According to ML-r²SCAN, hexagonal CMgO5Si in P6_222, hexagonal has a mean atomic volume of 11.5 Å³ per atom.